Estimated by a model fitted to DFT

HfO2 (Pca21), Si on Hf's site next to interstitial Na / ML-predicted HSE06 (remark: shallow levels aren't counted) / transition level above valence band (+1/-1) 4.87 eV